Estimates from a network trained on simulations for possibly hypothetical materials

[ML-DFT (r2SCAN)] LiCeTiO4 (lithium cerium titanium oxide) [P4/nmm]: maximum magnetic moment on an individual atom = 0.79 Bohr magnetons